Machine-learning estimates for materials that may not exist (not simulated directly).

NaLiCaCl4 in Imma by ML-r2SCAN -> hole effective mass 2.92 m_e
FrAs4O6Cl in P6/mmm by ML-r2SCAN+rVV10 -> hole effective mass 1.42 m_e